Rough figures, taken from calculations and perturbed at random

Compound  Space group  Case  Method  3D migration barrier [eV]
SiC  F-43m  Co migration by the interstitial mechanism, 3C, charge +1, unpaired electrons: 2  approximate DFT-r2SCAN  2.33